Estimated by a model fitted to DFT

film of hexagonal CaIn2P2 (0001) on rhombohedral BaSiF6 (11-20) | surrogate r²SCAN+rVV10 | work of separation: 0.45 J/m²